Estimated by a model fitted to DFT

Formula, Functional, Remark, Interfacial work of separation [J m-2]
Pt3Si(11-1)/ThNi2(10-10), ML-estimated r2SCAN+rVV10, -, 4
PtSi(011)/K2PtCl4(201), ML-estimated r2SCAN+rVV10, this method failed a lab check: work of separation, 0.5
RuO2(110)/cubic ZrO2(111), ML-estimated r2SCAN+rVV10, this method failed a lab check: work of separation, 1.3
P4/mbm V3B2(100) on P63/mmc RhTe(10-10), ML-estimated r2SCAN+rVV10, -, 3.3
Sr2Nb2O7(010)/Sr2PdO3(001), ML-estimated r2SCAN+rVV10, -, 1
Pm-3m ScAl3(100) on Im-3m Fe(110), ML-estimated r2SCAN+rVV10, -, 3.8
PrHg(100)/cubic TaN(100), ML-estimated r2SCAN+rVV10, -, 2.1
Cu2GeSe3(010)/NbRuSb(110), ML-estimated r2SCAN+rVV10, -, 1.8
Ta(100)/CaCd2As2(10-11), ML-estimated r2SCAN+rVV10, this method failed a lab check: work of separation, 2.2
Ta4N5(100)/NbAs2(20-1), ML-estimated r2SCAN+rVV10, -, 2.1
Pnma Ir2Si(001) on P6/mmm Li3N(10-10), ML-estimated r2SCAN+rVV10, this method failed a lab check: work of separation, 1.9
PdSb2(110)/DyH2(111), ML-estimated r2SCAN+rVV10, -, 1.8
Y2BiO2(103)/RbLuS2(10-14), ML-estimated r2SCAN+rVV10, this method failed a lab check: work of separation, 1.2
Sn(100) on WSi2(101) (molybdenum disilicide structure), ML-estimated r2SCAN+rVV10, "this method has passed no lab check, and failed one on pairs that react", 1.7
TlF(100)/KF(100), ML-estimated r2SCAN+rVV10, -, 0.2
Pd2B(101)/InTe(111), ML-estimated r2SCAN+rVV10, -, 1.7
Sn(100) on Li2O(110) (antifluorite structure), ML-estimated r2SCAN+rVV10, this method failed a lab check: a work of adhesion's change between two substrates, 0.7
Ta2Ni(110)/ZnPdF6(0001), ML-estimated r2SCAN+rVV10, this method failed a lab check: work of separation, 6.7
W2C(101)/Mo2C(101), ML-estimated r2SCAN+rVV10, -, 6.5
W(110) on Si-ended V3Si(111) (A15 structure), ML-estimated r2SCAN+rVV10, "this method has passed no lab check, and failed one on pairs that react", 4.7
CsCl(100)/Gd3BiO3(100), ML-estimated r2SCAN+rVV10, -, 0.8
Zr5Al3C(10-10)/PaIr3(100), ML-estimated r2SCAN+rVV10, -, 5.4
Ti3Al(0001)/Al(100), ML-estimated r2SCAN+rVV10, -, 3.4
PbBr2(101)/AgI(110), ML-estimated r2SCAN+rVV10, -, 0.3